# Neural-network predictions (not first-principles results)

According to ML-r2SCAN+rVV10 and r2SCAN, orthorhombic Ag2SrGeS4 (I222) has an intensity of the strongest IR band of 421 km/mol. At the ML-r2SCAN+U+rVV10 and HSE06 level, Ga2VF8 (C2/c) shows an intensity of the strongest IR band of 562 km/mol. At the ML-r2SCAN+rVV10 and r2SCAN level, Be3Zn2Cd3Si8As15N (C2) shows an intensity of the strongest IR band of 1396 km/mol. According to ML-r2SCAN+rVV10 and r2SCAN, RaSr2Te3 (Immm) has an intensity of the strongest IR band of 244 km/mol. At the ML-DFT (r2SCAN) level, KBSe2O8 (P4/ncc) shows an intensity of the strongest IR band of 1790 km/mol. At the ML-DFT (r2SCAN) level, orthorhombic LaSO3Cl (Pnma) shows an intensity of the strongest IR band of 1154 km/mol. According to ML-DFT (r2SCAN), tetragonal Ho3LiNa2Cs6F18 (I4/m) has an intensity of the strongest IR band of 1347 km/mol. According to ML-DFT (r2SCAN), monoclinic Mo3Lu2O12 (C2/c) has an intensity of the strongest IR band of 2905 km/mol. According to ML-DFT (r2SCAN), BaSr3Mo8O28 (R-3m) has an intensity of the strongest IR band of 7825 km/mol. At the ML-DFT (r2SCAN) level, trigonal SiCO4 (P-3m1) shows an intensity of the strongest IR band of 3487 km/mol. According to ML-DFT (r2SCAN), monoclinic Li6K4B14O25F2 (P21) has an intensity of the strongest IR band of 3702 km/mol. According to ML-r2SCAN+rVV10 and r2SCAN, monoclinic Cs2SiSe3 (C2/m) has an intensity of the strongest IR band of 380 km/mol. According to ML-r2SCAN+rVV10 and r2SCAN, trigonal GaGeAsSe (P3m1) has an intensity of the strongest IR band of 264 km/mol. At the ML-DFT (r2SCAN) level, orthorhombic Ag4CoMg3Ge2S10 (Pna21) shows an intensity of the strongest IR band of 671 km/mol. At the ML-r2SCAN+rVV10 and r2SCAN level, monoclinic C12H24Br2MgN6Y7 (C2) shows an intensity of the strongest IR band of 1898 km/mol. At the ML-r2SCAN+rVV10 and r2SCAN level, hexagonal Rb3OI (P63/mmc) shows an intensity of the strongest IR band of 572 km/mol.